compound, functional, remark, electron barrier from the first layer into the second [eV]
"interface of SiGe (Ge fraction 0.40625) with SiGe (Ge fraction 0.46875), strained to In0.1875Ga0.8125As (001)", ML-HSE06+SOC, this method failed a lab check, 0.06
"interface of AlGaAs (Al fraction 0.875) with AlPSb (Sb fraction 0.375), strained to InP (110)", ML-HSE06+SOC, this method failed a lab check, -0.11
Ge0.875Sn0.125/Si0.375Ge0.625 on GaAs(001), ML-HSE06+SOC, this method failed a lab check, -0.04
"interface of InAlP (In fraction 0.375) with AlAsP (P fraction 0.1875), strained to Al0.8125Ga0.1875As (001)", ML-HSE06+SOC, this method failed a lab check, 0.00
"interface of Hg0.5625Cd0.4375S0.75Se0.25 with In0.25Al0.375Ga0.375Sb, strained to In0.125Al0.875Sb (001)", ML-HSE06+SOC, this method failed a lab check, 1.27
"interface of InAsP (P fraction 0.9375) with ZnMgSe (Zn fraction 0.6875), strained to InP (110)", ML-HSE06+SOC, this method failed a lab check, 0.30
"interface of InAlP (In fraction 0.5625) with Sn, strained to GaAs (001)", ML-HSE06+SOC, this method failed a lab check, -0.20
"interface of In0.25Al0.5625Ga0.1875As with In0.375Al0.125Ga0.5As, strained to GaAs (001)", ML-HSE06+SOC, this method failed a lab check, -0.45
In0.1875Ga0.8125As/Al0.75Ga0.25P on Al0.4375Ga0.5625P(110), ML-HSE06+SOC, this method failed a lab check, 0.04
"interface of AlGaSb (Al fraction 0.125) with Al0.9375Ga0.0625As0.375P0.625, strained to GaAs (001)", ML-HSE06+SOC, this method failed a lab check, -0.26
"interface of InGaP (In fraction 0.9375) with In0.125Al0.875As0.125Sb0.875, strained to GaAs0.8125P0.1875 (001)", ML-HSE06+SOC, this method failed a lab check, 0.07
In0.1875Al0.8125As0.1875Sb0.8125/AlSb on GaSb(110), ML-HSE06+SOC, this method failed a lab check, 0.01
"interface of AlAs with GaPSb (Sb fraction 0.1875), strained to GaAs0.375Sb0.625 (001)", ML-HSE06+SOC, this method failed a lab check, -0.17
"interface of In0.1875Ga0.8125As0.6875Sb0.3125 with AlAsSb (Sb fraction 0.0625), strained to InP (001)", ML-HSE06+SOC, this method failed a lab check, 0.37
"interface of AlAsSb (Sb fraction 0.5625) with In0.0625Al0.6875Ga0.25As0.0625P0.75Sb0.1875, strained to Ge (110)", ML-HSE06+SOC, this method failed a lab check, 0.22
AlAs0.5Sb0.5/Al0.0625Ga0.9375Sb on In0.25Al0.75As(001), ML-HSE06+SOC, this method failed a lab check, 0.11
"interface of In0.0625Al0.625Ga0.3125N with AlN, strained to ZnO (0001)", ML-HSE06+SOC, this method failed a lab check, 0.81
"interface of SiSn (Sn fraction 0.09375) with Zn0.0625Cd0.5Mg0.4375S0.625Se0.375, strained to Zn0.0625Cd0.9375S (110)", ML-HSE06+SOC, this method failed a lab check, 0.21
InAs0.125P0.875/AlAs0.5625Sb0.4375 on InP(001), ML-HSE06+SOC, this method failed a lab check, 0.63
"interface of In0.6875Al0.3125As0.8125P0.1875 with InAsSb (Sb fraction 0.1875), strained to GaP (001)", ML-HSE06+SOC, this method failed a lab check, -0.56
Ge0.875Sn0.125/AlAs0.875P0.125 on GaAs(001), ML-HSE06+SOC, this method failed a lab check, 0.03
"interface of SiGe (Ge fraction 0.28125) with AlPSb (Sb fraction 0.1875), strained to AlAs0.6875P0.3125 (001)", ML-HSE06+SOC, this method failed a lab check, 0.07
"interface of In0.3125Ga0.6875As0.75P0.25 with In0.25Al0.75P0.8125Sb0.1875, strained to GaAs (110)", ML-HSE06+SOC, this method failed a lab check, 0.09
"interface of In0.9375Al0.0625As0.875Sb0.125 with ZnCdSe (Zn fraction 0.1875), strained to GaSb (110)", ML-HSE06+SOC, this method failed a lab check, 0.22